Surrogate-model predictions (not first-principles results).

VFe3B2 (P6/mmm)
functional: ML-r2SCAN
cohesive energy including spin-orbit coupling: 5.3 eV per atom

Mn4Au3Ge (manganese gold germanide) (P4/mmm)
functional: ML-r2SCAN
cohesive energy including spin-orbit coupling: 3.7 eV per atom

Mg2IrBi5 (Cmcm)
functional: ML-r2SCAN+rVV10
cohesive energy including spin-orbit coupling: 2.7 eV per atom

Y-Cu-Au compound YCu4Au (F-43m)
functional: ML-r2SCAN
cohesive energy including spin-orbit coupling: 4.2 eV per atom

Cs3KNa2Br6 (cesium potassium sodium bromide) (C2/m)
functional: ML-r2SCAN+rVV10
cohesive energy including spin-orbit coupling: 3.0 eV per atom

Y2ErGa3NiAg3 (Pmm2)
functional: ML-r2SCAN
cohesive energy including spin-orbit coupling: 3.9 eV per atom

Y-Zn-Ga-Au compound Y2Zn3GaAu16 (R3m)
functional: ML-r2SCAN
cohesive energy including spin-orbit coupling: 3.6 eV per atom

TaPt3Sb2 (tantalum platinum antimonide) (C2/m)
functional: ML-r2SCAN
cohesive energy including spin-orbit coupling: 5.1 eV per atom

Ba2Au4Ga3Sn (P-4m2)
functional: ML-r2SCAN
cohesive energy including spin-orbit coupling: 3.6 eV per atom

palladium thiophosphate (P-3m1)
functional: ML-r2SCAN+rVV10
cohesive energy including spin-orbit coupling: 3.8 eV per atom

Cu2Ir5GeB2 (P4/mbm)
functional: ML-r2SCAN
cohesive energy including spin-orbit coupling: 5.8 eV per atom

La3Bi2N (lanthanum bismuth nitride) (P-3m1)
functional: ML-r2SCAN+rVV10
cohesive energy including spin-orbit coupling: 4.8 eV per atom